formula, space group, system, theory, remark, result
amorphous Sb11Ge14Te53S22, -, -, ML-r²SCAN, a learned potential made the glass, total dielectric constant (electronic + ionic) 24.0
"BiSc0.5In0.5O3/NaTa0.25Sb0.75O3 heterojunction, pseudomorphic on SrHfO3(001)", -, -, an ML model of a dielectric-dependent hybrid+SOC, this method failed a lab check, conduction band discontinuity ΔEc (positive if higher in NaTa0.25Sb0.75O3) -1.37 eV
Hf(0001) on YAlO3(001) (orthorhombic perovskite structure), -, -, ML-r2SCAN+rVV10 with HSE06 band edges, -, Schottky barrier height for electrons 2.60 eV
MnSnF4, #140, -, ML-r2SCAN+U, -, hole eff. mass 4.5 mₑ
ZnPtHfMg, #216, (100) surface plane, ML-r²SCAN, -, work function 3.84 eV
bilayer SnHfPH3O3, -, -, ML-r2SCAN+rVV10, this method failed a lab check, work of separation W_sep 0.355 J/m^2
VInO4, #163, "neutral vanadium vacancy, V-rich regime", ML-r²SCAN, -, ΔEf 12.86 eV
TaZr3Te8, #166, -, ML-r²SCAN, -, B0 20.6 GPa
monolayer Bi2Te3 on Co(10-10), -, -, ML-r2SCAN+rVV10, -, unrelaxed work of separation W_sep 2.18 J/m^2
RhSb on GaN(000-1), -, -, ML-r2SCAN with HSE06 band edges, this method failed a lab check, Schottky barrier height for electrons 1.66 eV
Bi(0001) on PbF2(111) (fluorite structure), -, -, ML-r2SCAN+rVV10, this method failed a lab check, W_sep 0.27 J/m^2
Mg(0001)/TiO2-ended cubic perovskite-structured BaTiO3(001) interface, -, -, ML-r2SCAN+rVV10, this method failed a lab check, W_sep 1.51 J/m^2